Surrogate-model predictions

compound & space group & system & functional & result \\
\hline
monoclinic gallium oxide & - & complex of La replacing Ga and Zn replacing Ga & estimated hybrid DFT (HSE06) & binding energy (positive if they attract) (La_Ga(0) + Zn_Ga(+1) → La_Ga–Zn_Ga(+1)) 0.35 eV \\
rutile GeO2 & P42/mnm & Ca on Ge's site next to F on O's site & ML-hybrid DFT (HSE06) & binding energy (positive if they attract) (Ca_Ge(-1) + F_O(+1) → Ca_Ge–F_O(0)) 1.28 eV \\
bixbyite In2O3 & Ia-3 & P on In's site next to Zr on In's site & ML-estimated hybrid DFT (HSE06) & binding energy (positive if they attract) (P_In(+2) + Zr_In(+1) → P_In–Zr_In(+3)) -0.23 eV \\
wurtzite zinc oxide & P6$_3$mc & complex of La replacing Zn and the Be interstitial & surrogate hybrid DFT (HSE06) & binding energy (positive if they attract) (La_Zn(+1) + Be_i(+2) + 2 e⁻ → La_Zn–Be_i(+1)) -0.4 eV \\
sphalerite zinc telluride & - & complex of W replacing Zn and the Cu interstitial & ML-predicted hybrid DFT (HSE06) & binding energy (positive if they attract) (Fermi level at the valence band's top) -0.5 eV \\
low quartz (silica) & - & complex of B replacing Si and the Cu interstitial & estimated hybrid DFT (HSE06) & binding energy (positive if they attract) (B_Si(-1) + Cu_i(-1) → B_Si–Cu_i(-2)) -0.35 eV \\
2H-tungsten diselenide & - & complex of Fe replacing W and Zn replacing W & estimated hybrid DFT (HSE06) & binding energy (positive if they attract) (Fe_W(0) + Zn_W(-2) → Fe_W–Zn_W(-2)) 0.09 eV \\
sinoite (disilicon dinitride oxide) & - & complex of Re replacing Si and Zn replacing Si & ML-predicted hybrid DFT (HSE06) & binding energy (positive if they attract) (Re_Si(+2) + Zn_Si(0) → Re_Si–Zn_Si(+2)) 1.72 eV \\
tetragonal tin monoxide & - & complex of F replacing O and the Be interstitial & ML-estimated hybrid DFT (HSE06) & binding energy (positive if they attract) (Fermi level at the valence band's top) -0.41 eV \\
wurtzite gallium nitride & P6$_3$mc & complex of Ag replacing Ga and Na replacing Ga & ML-estimated hybrid DFT (HSE06) & binding energy (positive if they attract) (Ag_Ga(-1) + Na_Ga(-1) → Ag_Ga–Na_Ga(-2)) 0.21 eV \\
zinc-blende ZnS & - & complex of N replacing S and the H interstitial & estimated hybrid DFT (HSE06) & binding energy (positive if they attract) (between neutral defects) 4.59 eV \\
InGaZnO4 & P2/m & Ca on Zn's site next to interstitial F, an ordered alloy & ML-hybrid DFT (HSE06) & binding energy (positive if they attract) (Fermi level at the valence band's top) 0.44 eV \\